Task: estimate the ML-r2SCAN+rVV10 result for Sb(0001) on NiGe(210) (MnP structure) (remark: this method failed a lab check).
Answer: reversible work per unit area to separate the interface into two free surfaces 0.9 J/m^2

Q: What does ML-r2SCAN+rVV10 give for Ni (111) in contact with Mo-terminated A15-type Mo3Si (001) (remark: this method failed a lab check)?
A: The reversible work per unit area to separate the interface into two free surfaces is 4.2 J/m^2.

Q: What does ML-r2SCAN+rVV10 give for Bi (0001) in contact with spinel-type MgAl2O4 (001) (remark: this method failed a lab check)?
A: The reversible work per unit area to separate the interface into two free surfaces is 0.3 J/m^2.

Q: What does ML-r2SCAN+rVV10 give for La (111) in contact with sinoite-type Si2N2O (110) (remark: this method failed a lab check)?
A: The reversible work per unit area to separate the interface into two free surfaces is 2.5 J/m^2.

Q: What does ML-r2SCAN+rVV10 give for Na (110) in contact with WC-terminated ζ-Fe2N-type W2C (110) (remark: this method failed a lab check)?
A: The reversible work per unit area to separate the interface into two free surfaces is 1.6 J/m^2.

Task: estimate the ML-r2SCAN+rVV10 result for Y (0001) in contact with CrB-type NbB (111) (remark: this method failed a lab check).
Answer: reversible work per unit area to separate the interface into two free surfaces 3.3 J/m^2

Task: estimate the ML-r2SCAN+rVV10 result for RuAl (110) in contact with TaN-terminated ε-Fe2N-type Ta2N (11−21) (remark: this method failed a lab check).
Answer: reversible work per unit area to separate the interface into two free surfaces 4.4 J/m^2

Task: estimate the ML-r2SCAN+rVV10 result for K (110) in contact with BaO-terminated cubic perovskite-type BaSnO3 (001) (remark: this method failed a lab check).
Answer: reversible work per unit area to separate the interface into two free surfaces 0.4 J/m^2

Task: estimate the ML-r2SCAN+rVV10 result for Cu(001) on Sn-ended CaSnO3(010) (orthorhombic perovskite structure) (remark: this method failed a lab check).
Answer: reversible work per unit area to separate the interface into two free surfaces 1.7 J/m^2

Task: estimate the ML-r2SCAN+rVV10 result for Be (0001) in contact with rhombohedral trifluoride-type AlF3 (10−10) (remark: this method failed a lab check).
Answer: reversible work per unit area to separate the interface into two free surfaces 0.2 J/m^2

Q: What does ML-r2SCAN+rVV10 give for Ag (001) in contact with MnP-type IrSi (011) (remark: this method failed a lab check)?
A: The reversible work per unit area to separate the interface into two free surfaces is 2.3 J/m^2.

Q: What does ML-r2SCAN+rVV10 give for Ir (001) in contact with orthorhombic perovskite-type YAlO3 (010) (remark: this method failed a lab check)?
A: The reversible work per unit area to separate the interface into two free surfaces is 2.3 J/m^2.

Q: What does ML-r2SCAN+rVV10 give for Li (110) in contact with anti-CdI2-type Ta2C (01−11) (remark: this method failed a lab check)?
A: The reversible work per unit area to separate the interface into two free surfaces is 2.1 J/m^2.

Q: What does ML-r2SCAN+rVV10 give for Ni (001) in contact with aluminium diboride-type ScB2 (10−11) (remark: this method failed a lab check)?
A: The reversible work per unit area to separate the interface into two free surfaces is 4.1 J/m^2.

Task: estimate the ML-r2SCAN+rVV10 result for Zn (0001) in contact with CrB-type YSi (111) (remark: this method failed a lab check).
Answer: reversible work per unit area to separate the interface into two free surfaces 1.6 J/m^2

Q: What does ML-r2SCAN+rVV10 give for Pd (111) in contact with CuAl2-type Ta2Si (101) (remark: this method failed a lab check)?
A: The reversible work per unit area to separate the interface into two free surfaces is 4.9 J/m^2.